Source of all values: a machine-learned model estimating the named method's output, not calculations or measurements. Some random noise has been added.

Entry for α-quartz SiO2 containing Y on the Si sublattice and a single Si vacancy as nearest neighbours: ML-HSE06 neutral complex binding energy = about 3.25 eV.
Q: What is the ML-HSE06 trapping energy (energy released when the neutral cluster binds one more neutral interstitial) for a single Ag interstitial added to the dopant-decorated vacancy PV in Ge (Fd-3m)? A: 4.0 eV.
For substitutional N on the Ge site with substitutional O on the Ge site as its nearest neighbour in germanium, the ML-HSE06 neutral complex binding energy is about 1.69 eV.
Note that the ML-HSE06 pair stabilization energy (energy saved by combining two neutral defects into a neutral complex) for a single Ta atom replacing Ga next to one As atom in place of a host P atom in zinc-blende GaP is 0.6 eV.
Question: For a single Zr adatom adjacent to an adsorbed Al atom in monolayer WS2, what is the neutral-pair binding energy in ML-HSE06? Answer: 3.0 eV.
Density functional theory with ML-r2SCAN puts the segregation energy (best interface site versus semiconductor bulk, negative values favour pile-up) for the Li interstitial sitting between the PtGe2 film and the Ge(001) surface (remark: an idealized interface) at about -0.8 eV.
The ML-HSE06 value of the neutral complex binding energy for the first-neighbour pair formed by one Hf atom in an interstitial position and Ni at a site normally held by Hf in HfO2 (Pca21) is about 9.0 eV.
